Rb3Ca2NpO6 (C2/m, #12); ML-r²SCAN+rVV10; CBM effective mass: 13.3 m₀
Sn(100) bonded to rock salt-type ScN(001); ML-r²SCAN+rVV10 with HSE06 band edges; electron barrier height: -0.35 eV